Surrogate-model predictions

monoclinic HfO2 [P21/c], La on Hf's site next to interstitial F by ML-HSE06 (remark: shallow levels aren't counted) → (+1/0) defect level above the top of the valence band 0.41 eV
alpha-aluminum(III) oxide [R-3c, no. 167], carbon–beryllium complex (C_{O}–Be_{Al}) by estimated HSE06 → pair binding energy (energy cost of separating the pair) for (Be_{Al}–C_{O})⁺² from Be_{Al}⁻¹ + C_{O}⁺³ 2.81 eV
ZrO2 [P42/nmc], Mn migration by the interstitial mechanism, tetragonal, charge 0 by ML-r²SCAN → migration barrier 1.21 eV
zirconium(IV) silicate [I41/amd, no. 141], magnesium–fluorine complex (Mg_{Zr}–F_{O}) by ML-estimated HSE06 → pair binding energy (energy cost of separating the pair) for (F_{O}–Mg_{Zr})⁻¹ from F_{O}⁺¹ + Mg_{Zr}⁻² 1.23 eV
hexagonal boron nitride, potassium–molybdenum complex (K_{i}–Mo_{B}) by ML-predicted HSE06 → pair binding energy (energy cost of separating the pair) for Fermi energy at the conduction band edge 2 eV
wurtzite GaN [P63mc], Fe on Ga's site next to Re on Ga's site by ML-predicted HSE06 → pair binding energy (energy cost of separating the pair) for (Fe_{Ga}–Re_{Ga})⁻¹ from Fe_{Ga}⁻¹ + Re_{Ga}⁰ 0.45 eV
3C-carborundum [F-43m, no. 216], tin–boron complex (Sn_{Si}–B_{Si}) by ML-HSE06 → pair binding energy (energy cost of separating the pair) for (B_{Si}–Sn_{Si})⁻¹ from B_{Si}⁻¹ + Sn_{Si}⁰ 0.14 eV
zinc-blende ZnS, hydrogen–magnesium complex (H_{i}–Mg_{Zn}) by ML-HSE06 → pair binding energy (energy cost of separating the pair) for Fermi energy at the valence band edge 0.18 eV
indium gallium zinc oxide [P2/m, no. 10], magnesium–aluminum complex (Mg_{In}–Al_{Ga}), alloy with ordered site occupancy by ML-estimated HSE06 → pair binding energy (energy cost of separating the pair) for Fermi energy at mid-gap 0 eV
rock-salt magnesium monoxide, sodium–zirconium complex (Na_{i}–Zr_{Mg}) by estimated HSE06 → pair binding energy (energy cost of separating the pair) for (Zr_{Mg}–Na_{i})⁺³ from Zr_{Mg}⁺² + Na_{i}⁺¹ -0.85 eV
A-type lanthanum sesquioxide, vanadium in an interstitial position next to hydrogen in an interstitial position by ML-HSE06 → pair binding energy (energy cost of separating the pair) for (H_{i}–vanadium_{i})⁻² from H_{i}⁻¹ + vanadium_{i}⁻¹ 0.22 eV
diamond-cubic Ge [Fd-3m], Al on Ge's site next to interstitial vanadium (V, which isn't a vacancy) by estimated HSE06 (remark: shallow levels aren't counted) → (+1/0) defect level above the top of the valence band 0.53 eV
rock-salt titanium(IV) carbide [Fm-3m, no. 225], carbon-vacancy-assisted migration of carbon-site oxygen by surrogate r²SCAN → migration barrier 3.59 eV
cubic zinc telluride, iron–niobium complex (Fe_{i}–Nb_{Zn}) by ML-predicted HSE06 → pair binding energy (energy cost of separating the pair) for (Nb_{Zn}–Fe_{i})⁺² from Nb_{Zn}⁺¹ + Fe_{i}⁺¹ -0.17 eV
rutile germanium(IV) oxide [P42/mnm, no. 136], manganese hopping between interstitial positions, q = 0 by ML-predicted HSE06 → migration barrier 0.36 eV
HfZrO4 [Pc], Sc on Hf's site next to interstitial Zr, an ordered alloy by surrogate HSE06 → pair binding energy (energy cost of separating the pair) for (Sc_{Hf}–Zr_{i})⁻³ from Sc_{Hf}⁻¹ + Zr_{i}⁻² 0.11 eV
alpha-quartz SiO2 [P3221], C on Si's site next to interstitial vanadium (V, which isn't a vacancy) by ML-predicted HSE06 → pair binding energy (energy cost of separating the pair) for (C_{Si}–vanadium_{i})⁻¹ from C_{Si}⁰ + vanadium_{i}⁻¹ 2.49 eV
c-elemental silicon, lithium–cobalt complex (Li_{i}–Co_{i}) by ML-estimated HSE06 (remark: shallow levels aren't counted) → (+2/+1) defect level above the top of the valence band 0.68 eV
anatase TiO2 [I41/amd], Ca on Ti's site next to interstitial Cu by surrogate HSE06 → pair binding energy (energy cost of separating the pair) for (Ca_{Ti}–Cu_{i})⁰ from Ca_{Ti}⁻² + Cu_{i}⁺² 0.52 eV
zinc-blende boron monoarsenide [F-43m, no. 216], boron-vacancy-assisted migration of boron-site titanium, q = -1 by surrogate HSE06 → migration barrier 3.77 eV
Au [Fm-3m], Ga migration by the vacancy mechanism, fcc, on Au's site, paired with a vacancy of Au by ML-predicted r²SCAN → migration barrier 0.42 eV
zinc-blende aluminium arsenide [F-43m, no. 216], molybdenum hopping between interstitial positions, q = +1 by ML-r²SCAN → migration barrier 1.39 eV
carbon [Fd-3m, no. 227], chlorine–vacancy complex (Cl_{i}–V_{C}) by ML-HSE06 → pair binding energy (energy cost of separating the pair) for (V_{C}–Cl_{i})⁻² from V_{C}⁻¹ + Cl_{i}⁻¹ 6.95 eV
zincite (zinc monoxide), niobium–indium complex (Nb_{Zn}–In_{Zn}) by surrogate HSE06 (remark: shallow levels aren't counted) → (+4/+3) defect level above the top of the valence band 1.1 eV
β-Si3N4 [P63/m], B on Si's site next to Ga on Si's site by ML-predicted HSE06 → pair binding energy (energy cost of separating the pair) for Fermi energy at the conduction band edge -0.53 eV
zinc-blende GaSb [F-43m], Zr on Ga's site next to interstitial Cr by ML-HSE06 (remark: shallow levels aren't counted) → (+1/0) defect level below the bottom of the conduction band 0.03 eV
beta-gallium sesquioxide [C2/m, no. 12], rhenium–carbon complex (Re_{Ga}–C_{Ga}) by ML-estimated HSE06 → pair binding energy (energy cost of separating the pair) for (C_{Ga}–Re_{Ga})⁺³ from C_{Ga}⁺¹ + Re_{Ga}⁺² 0.15 eV
bixbyite diindium trioxide, oxygen–vacancy complex (O_{i}–V_{In}) by ML-HSE06 (remark: shallow levels aren't counted) → (0/−1) defect level above the top of the valence band 2.04 eV
tetragonal SrTiO3 [I4/mcm], Ge on Sr's site next to Re on Ti's site by surrogate HSE06 (remark: shallow levels aren't counted) → (+5/+4) defect level above the top of the valence band 2.16 eV
zinc-blende gallium monoarsenide, oxygen–beryllium complex (O_{i}–Be_{i}) by ML-HSE06 → pair binding energy (energy cost of separating the pair) for Fermi energy at mid-gap 0.4 eV
rock-salt zirconium(III) nitride [Fm-3m, no. 225], zirconium-vacancy-assisted migration of zirconium-site zinc by surrogate r²SCAN → migration barrier 3.46 eV
2H-tungsten(IV) selenide, tantalum–niobium complex (Ta_{W}–Nb_{W}) by ML-predicted HSE06 → pair binding energy (energy cost of separating the pair) for Fermi energy at the conduction band edge -0.6 eV